Surrogate-model predictions

| Crystal | Method | Remark | Ideal work of separation (W_sep) [J m⁻²] |
|---|---|---|---|
| rhombohedral CaGa2As2(11-20) covered by rhombohedral CuInO2(01-12) | ML-predicted r2SCAN+rVV10 | - | 1.43 |
| rhombohedral BaNiF6(11-20) covered by tetragonal Li2CN2(101) | ML-predicted r2SCAN+rVV10 | - | 0.76 |
| Pmmn RuB2(001) on Pnma GeSe(100) | ML-predicted r2SCAN+rVV10 | this method failed a lab check: work of separation | 2.25 |
| cubic K2Se(111) covered by hexagonal Dy(10-10) | ML-predicted r2SCAN+rVV10 | this method failed a lab check: work of separation | 0.54 |